crystal & symmetry & functional & result \\
\hline
orthorhombic SrH2(100) covered by monoclinic Nb2O5(111) & - & ML-r2SCAN+rVV10 & shortest distance across the interface 1.88 angstrom \\
C2H2BrN3 & Pca21 & ML-r2SCAN+rVV10 & Debye temperature (Θ_D) 255 K \\